Y5Co5In [Cmcm, #63] by ML-r²SCAN -> ΔEf -0.18 eV/atom
AuSn/ZnS (001) interface by ML-r²SCAN -> interface energy 0.74 J/m2
LiCa2YMg2O6(1 3 1) surface [C2/m, #12] by ML-r²SCAN+rVV10 -> E_vac − E_VBM 4.63 eV
AgThSb2(1 0 5) surface [I4/mmm, #139] by ML-r²SCAN+rVV10 -> E_vac − EF 4.10 eV
cubic InAs (100) covered by cubic CsF (100), coincidence cell 2 by ML-r²SCAN+rVV10 with HSE06 band edges -> valence band step from InAs to CsF -4.40 eV
amorphous 66GeO2–34ZnO (mol%) by ML-r²SCAN (remark: a learned potential made the glass) -> DC dielectric constant 9.1
ZrNi2Si2/O-terminated diamond (111) interface by ML-r²SCAN -> interface energy -5.25 J/m2
CaNi3Se4 [Imm2, #44] by ML-r²SCAN -> ωp 1.83 eV
CeCuSe2 [P3m1, #156] by ML-r²SCANh -> electronic part of the relative permittivity (εel) 8.1
a-HfO2 with a PdZr metal gate by ML-r²SCAN (remark: a learned potential made the glass) -> unrelaxed Wad 3.15 J/m2
In2CrWO8 [Cmmm] by ML-r²SCAN+U -> static εr 38.8
Al4GeS4 [Pa-3, #205], Ge and S on each other's sites, charge: 0 by ML-r²SCAN+rVV10 -> close anti-site pair energy 2.92 eV
stack with a mixed oxide of gadolinium (50%) and protactinium (50%) between amorphous SiO2 and amorphous HfO2 by ML-r²SCAN (remark: a learned potential made the glass; this method failed a lab check; the HfO2 is largely crystalline) -> threshold voltage shift -0.219 V
Cr(110) on Ti-ended PbTiO3(100) (tetragonal perovskite structure) by ML-r²SCAN+rVV10 with HSE06 band edges -> electron barrier height 0.23 eV
Zr4Rh3Au [Imm2] by ML-r²SCAN (remark: without LO-TO splitting) -> highest Γ-point phonon frequency 218 1/cm
Li2PbSiO4 [I-42m] by ML-r²SCANh (remark: without LO-TO splitting) -> highest Γ-point phonon frequency 892 1/cm
solid solution of carbon in tungsten at a temperature of 600 K by ML-r²SCAN -> free energy of solute segregation to grain boundaries -2.84 eV
ScB2/β-Ga2O3 (010) interface by ML-r²SCAN with HSE06 band edges (remark: this method failed a lab check) -> electron barrier height 0.22 eV
Mg3IrSn3 [P6_3/mmc, #194] by ML-r²SCAN -> ωp 3.86 eV
monolayer MoSi2N4 on ZrTe2 by ML-r²SCAN+rVV10 with HSE06 band edges (remark: this method failed a lab check) -> electron barrier height 1.37 eV
GaTiSbO6 [C2/m, #12] by ML-DD-r²SCANH with spin-orbit coupling -> predicted band-gap energy 4.48 eV
Y6AlSi2 [P-62m, #189] by ML-r²SCAN -> ΔEf -0.52 eV/atom
amorphous Ge44As10Te17Se29 by ML-r²SCAN+rVV10 (remark: a learned potential made the glass) -> Young's modulus E 29.6 GPa
Ba2MgBi2(0 1 0) surface [Cmc2_1, #36] by ML-r²SCAN+rVV10 -> E_vac − E_VBM 3.08 eV
Sn2IF3 [C222_1, #20] by ML-r²SCAN -> r2SCAN-calculated ε_inf 4.41
In0.5625Ga0.4375As/In0.5Al0.5As0.0625P0.9375 on GaSb(001) by ML-HSE06 with spin–orbit coupling (remark: this method failed a lab check) -> valence band step from In0.5Al0.5As0.0625P0.9375 to In0.5625Ga0.4375As 0.42 eV
MgRh2O4 [Fd-3m, #227] by ML-r²SCAN+U, with HSE06's ε∞ -> static εr 8.6
olivine-type sodium lutetium germanate by ML-r²SCAN (remark: without LO-TO splitting) -> highest Γ-point phonon frequency 837 1/cm
monoclinic MnC2O4·2H2O by ML-r²SCAN+U -> G 14.1 GPa
CrSnAsO6 [P-31c, #163] by ML-r²SCAN+U (remark: without LO-TO splitting) -> highest Γ-point phonon frequency 767 1/cm
LaYNiSnS6 [R-3m, #166], antimony atom occupying a tin lattice site by ML-r²SCAN+rVV10 with HSE06 band edges (remark: further charges may be stable) -> ε(1+/0) − Ev 1.00 eV
Fm-3m PtIn2(111) on Pnma Sr2Sn(001) by ML-r²SCAN+rVV10 (remark: this method failed a lab check) -> separation work 1.30 J/m2